Estimates for ideal, clean interfaces

ML-predicted r2SCAN+rVV10 predicts that cubic YMg(110) grown on α-SrTa2O6(100) (remark: this method failed a lab check: work of separation) has a work of separation of 1.98 J/m². ML-predicted r2SCAN+rVV10 predicts that rhombohedral HgIn(11-20) grown on face-centered cubic Pt(111) has a work of separation of 2.62 J/m². ML-predicted r2SCAN+rVV10 gives Fm-3m Th(100) on Pm-3m TmMg(100) a work of separation of 2.11 J/m². ML-predicted r2SCAN+rVV10 gives δ-TaNi3(001) grown on orthorhombic SrN6(113) (remark: this method failed a lab check: work of separation) a work of separation of 0.92 J/m².